Crystal & Method & Remark & W$_{sep}$ [J/m2] \\
\hline
Pnma SrCaSn(001)/R$\bar{3}$m RbHoSe$_{2}$(0001) interface, fit 2 & ML-r2SCAN+rVV10 & this method failed a lab check & 0.36 \\
P2$_{1}$3 RuGe(110)/Fm$\bar{3}$m barium oxide (100) interface & ML-r2SCAN+rVV10 & this method failed a lab check & 1.12 \\
Pm$\bar{3}$m SrHg(111)/Pnna GeAsSe(001) interface & ML-r2SCAN+rVV10 & this method failed a lab check & 1.19 \\
Pnma molybdenum trioxide (100)/Fdd2 palladium tetrafluoride (100) interface & ML-r2SCAN+rVV10 & this method failed a lab check & 0.36 \\